Ce2Er2Mg2InAl (P-4m2) by ML-r2SCAN, quasi-harmonic to first order → mean linear thermal expansion at 300 K by r2SCAN 12.6 10⁻⁶/K